All values below are estimates from a machine-learned model of what the named method would give, not calculations or measurements. Some random noise has been added.

If surrogate HSE06 is used for the 1NN complex of Mn on the Si sublattice with an interstitial Zr atom in silicon, the resulting neutral-state binding energy is 2.60 eV.
Modelling H at a site normally held by Ge and interstitial vanadium in adjacent positions in the germanium lattice (remark: all defects neutral) with surrogate HSE06, one finds that the pairwise binding energy is 2.2 eV.
The predicted binding energy (separated minus paired, all defects neutral) for the first-neighbour pair formed by Ca substituting for Ge and substitutional Sc on the Si site in SiGe, using surrogate HSE06, is 2.7 eV.
In surrogate HSE06, the binding energy (cost of moving the two defects far apart, all species neutral) associated with Te occupying one Ge site and an interstitial Ti atom in adjacent positions in the germanium lattice is 0.6 eV.
[surrogate HSE06] The neutral-state binding energy for a pair of adjacent defects in germanium comprising the Ru_i defect and one B atom in an interstitial position is 2.15 eV.
The table lists the surrogate HSE06 pair stabilization energy (energy saved by combining two neutral defects into a neutral complex) for one Ca atom in place of a host Si atom adjacent to an extra W atom between lattice sites in Si (Fd-3m) as 2.27 eV.
The surrogate HSE06 value of the defect-pair binding energy for a complex of an interstitial B atom and the S_Ge substitutional defect at nearest-neighbour separation in germanium (remark: all defects neutral) is 3.0 eV.
Note that the surrogate HSE06 pair binding energy for a pair of adjacent defects in germanium comprising the Zn_i defect and a substitutional Re atom (remark: all defects neutral) is 2.3 eV.
